Estimated by a model fitted to DFT

At the estimated HSE06 level, a complex of Sn substituting for Ca and an extra, interstitial H atom in CaF2 (space group Fm-3m) shows a binding energy for Sn_Ca(+2) + H_i(+1) → Sn_Ca–H_i(+3) of -0.63 eV.
According to ML-estimated HSE06, a vacant gallium site beside a Ni_Ga substitution in wurtzite GaN has an energy gain upon Ni_Ga(-1) + v_Ga(0) → Ni_Ga–v_Ga(-1) of 0.34 eV.
At the ML-predicted HSE06 level, the first-neighbour pair formed by the Si-on-Hf substitution and In on the Hf sublattice in polar orthorhombic HfO2 shows a pair binding energy (In_Hf(-1) + Si_Hf(0) → In_Hf–Si_Hf(-1)) of 0.33 eV.
At the ML-estimated HSE06 level, a complex of substitutional Nb on the B sublattice and Zr substituting for B in cubic BAs (space group F-43m) shows a binding energy for E_F pinned at the valence band's top of -0.59 eV.
According to ML-HSE06, a cobalt atom at an interstitial site beside a Nb_Si substitution in Si2N2O (space group Cmc21) has a binding energy (positive if they attract) (Fermi level at the valence band's top) of -1.14 eV.
At the surrogate HSE06 level, a nearest-neighbor pair of Zn at a Si site and Al replacing a Si atom in alpha-quartz SiO2 (space group P3221) shows a neutral complex dissociation energy of 1.19 eV.
According to ML-predicted HSE06, a C atom at an interstitial site beside substitutional Te on the C sublattice in 4H-SiC (space group P63mc) has a binding energy (positive if they attract) (Te_C(+2) + C_i(+2) → Te_C–C_i(+4)) of -1.93 eV.
At the estimated HSE06 level, the first-neighbour pair formed by an extra O atom between lattice sites and a single As atom replacing Zr in monoclinic ZrO2 shows a binding energy (positive if they attract) (As_Zr(+1) + O_i(+2) → As_Zr–O_i(+3)) of 0.03 eV.
According to ML-HSE06, the W_Ga-Li_i complex in zinc-blende GaAs (space group F-43m) has an energy released by the reaction W_Ga(0) + Li_i(+1) → W_Ga–Li_i(+1) of 0.19 eV.
At the estimated HSE06 level, a complex of an interstitial Cr atom and one Cu atom in an interstitial position at nearest-neighbour separation in bulk 2H-MoS2 shows a stabilization energy of the pair in Cr_i(+1) + Cu_i(0) → Cr_i–Cu_i(+1) of 0.92 eV.
According to estimated HSE06, a nearest-neighbor pair of W on the Al site and Cl at a N site in wurtzite AlN has a binding energy for Cl_N(+2) + W_Al(+1) → Cl_N–W_Al(+3) of -0.78 eV.
At the ML-estimated HSE06 level, W substituting for Hf in the first coordination shell of Sc substituting for Hf in HfZrO4 (space group Pc) (an ordered alloy) shows a binding energy (positive if they attract) (Sc_Hf(0) + W_Hf(+2) → Sc_Hf–W_Hf(+2)) of 0.15 eV.
According to ML-estimated HSE06, the Ni interstitial and S occupying one N site on neighbouring sites in BN (space group F-43m) has a neutral complex dissociation energy of 1.71 eV.
According to ML-HSE06, the Si-on-In substitution next to Mo on the In sublattice in bixbyite In2O3 has a neutral-state association energy of -0.07 eV.
At the ML-predicted HSE06 level, a Ni_i interstitial beside a cobalt atom at an interstitial site in diamond cubic Si (space group Fd-3m) shows a fixed-charge binding energy for Co_i(0) + Ni_i(0) → Co_i–Ni_i(0) of 0.18 eV.
At the surrogate HSE06 level, the first-neighbour pair formed by one Sn atom in place of a host Al atom and Ag substituting for Al in alpha-Al2O3 (space group R-3c) shows a binding energy (positive if they attract) (Ag_Al(-2) + Sn_Al(+1) → Ag_Al–Sn_Al(-1)) of 1.11 eV.